Machine-learning estimates, not calculations

## wurtzite GaN (P63mc), substitutional P on the Ga site and the S_N substitutional defect on neighbouring sites
surrogate HSE06 results
remark: shallow levels aren't counted
CBM-referenced depth of ε(+3/+1): 1.29 eV

## diamond, interstitial Cl next to interstitial K
ML-estimated HSE06 results
remark: shallow levels aren't counted
+1/0 ionization level above the VBM: 3.24 eV

## rutile SnO2 (P42/mnm), 1NN complex of the F-on-O substitution with Ca occupying one Sn site
ML-HSE06 results
energy lowering upon pairing, Ca_Sn(-1) + F_O(+1) → Ca_Sn–F_O(0): 1.24 eV

## 4H-SiC, complex of substitutional Cl on the Si sublattice and F substituting for C
estimated HSE06 results
remark: shallow levels aren't counted
ε(+3/+2) referenced to the valence band edge: 0.57 eV

## m-HfO2, Y_Hf substitutional defect and an extra N atom between lattice sites side by side
ML-predicted HSE06 results
binding energy of the neutral pair: 2.6 eV

## cubic BN, complex of substitutional Be on the B sublattice and Lu replacing a B atom
estimated HSE06 results
remark: shallow levels aren't counted
location of ε(0/-1) above the valence band edge: 1.5 eV

## zinc-blende InP, nearest-neighbour pair of the V_P defect and a single Li interstitial
ML-HSE06 results
complex binding energy with E_F at the valence band's top: -0.51 eV

## Ga2O3, Ta_Ga-V_Ga pair [-1], β-phase
ML-predicted r2SCAN results
migration barrier: 2.7 eV

## bixbyite In2O3, P atom occupying an In site beside an Al atom occupying an In site
ML-HSE06 results
complex binding energy for total charge +2: 0.35 eV

## La2O3, interstitial C atom carrying total charge 0, hexagonal
estimated HSE06 results
energy barrier for diffusion (excluding formation): 1.73 eV

## zircon, ZrSiO4, nearest-neighbor pair of Sc replacing a Si atom and S in place of one O atom
surrogate HSE06 results
remark: shallow levels aren't counted
location of ε(+3/+1) above the valence band edge: 1.42 eV

## wurtzite AlN, La on the Al sublattice with the Be interstitial as its nearest neighbour
estimated HSE06 results
binding energy (positive if they attract) (Fermi level at the valence band's top): 0.04 eV

## tetragonal ZrO2, As interstitial [-1]
ML-predicted r2SCAN results
migration barrier: 0.99 eV

## YOF (R-3m), Ru(i) in the +3 charge state, rhombohedral
estimated HSE06 results
activation energy for migration: 2.41 eV

## InGaZnO4 (P2/m), Ca on Ga's site next to Si on Ga's site, an ordered alloy
ML-predicted HSE06 results
binding energy for all-neutral constituents: 3.03 eV

## diamond cubic Si (Fd-3m), Pd at a site normally held by Si paired with Ge occupying one Si site at nearest-neighbour distance
estimated HSE06 results
pair binding energy at total charge -1: 0.01 eV

## zinc-blende SiGe (F-43m), nearest-neighbor pair of a silicon interstitial and selenium replacing a silicon atom, an ordered alloy
ML-estimated HSE06 results
pair binding energy for a Fermi level at the conduction band's bottom: 1.21 eV

## α-Al2O3, nearest-neighbour configuration of substitutional Fe on the Al site and a single F atom replacing O
ML-predicted HSE06 results
binding energy of the complex formed via F_O(+1) + Fe_Al(-2) → F_O–Fe_Al(-1): 1.58 eV

## wurtzite ZnO, Ga on Zn's site next to Sc on Zn's site
ML-estimated HSE06 results
fixed-charge binding energy for Ga_Zn(+1) + Sc_Zn(+1) → Ga_Zn–Sc_Zn(+2): -0.46 eV

## CdTe (F-43m), Hf migration by the vacancy mechanism, zinc-blende, on Cd's site, paired with a vacancy of Cd, charge 0
estimated r2SCAN results
kinetic barrier to long-range diffusion: 1.6 eV

## alpha-quartz GeO2 (P3121), substitutional Al on the Ge site and Fe at an interstitial site on neighbouring sites
ML-estimated HSE06 results
remark: shallow levels aren't counted
+1/0 ionization level above the VBM: 3.13 eV

## Hf0.5Zr0.5O2 in hafnia's polar orthorhombic form, with Hf and Zr in alternate (001) planes, Na interstitial with substitutional Ti on the Zr site as its nearest neighbour
ML-estimated HSE06 results
pair binding energy (Ti_Zr(0) + Na_i(+1) → Ti_Zr–Na_i(+1)): 0.32 eV

## α-quartz SiO2 (P3221), As on Si's site next to interstitial Na
ML-estimated HSE06 results
stabilization energy of the pair in As_Si(-1) + Na_i(-1) → As_Si–Na_i(-2): 0.82 eV

## zinc-blende GaAs, complex of the Si_Ga substitutional defect and Hf occupying one Ga site at nearest-neighbour separation
ML-HSE06 results
remark: shallow levels aren't counted
charge transition level (+1/0) below the conduction band minimum: 0.02 eV

## tetragonal SrTiO3, substitutional Al on the Sr sublattice next to Zr on the Sr site
estimated HSE06 results
pair binding energy (Al_Sr(0) + Zr_Sr(+1) → Al_Sr–Zr_Sr(+1)): 0.06 eV

## anatase (TiO2), La on Ti's site next to W on Ti's site
ML-estimated HSE06 results
binding energy (positive if they attract) (La_Ti(+1) + W_Ti(+2) → La_Ti–W_Ti(+3)): -0.07 eV

## 2H-MoS2 (P63/mmc), Sc_Mo substitutional defect in the first coordination shell of the K-on-Mo substitution
ML-HSE06 results
binding energy for all-neutral constituents: 1.42 eV

## zinc-blende ZnSe (F-43m), B atom occupying a Zn site paired with Fe on the Zn site
ML-estimated HSE06 results
Fermi-level-dependent binding energy at mid-gap: 0.16 eV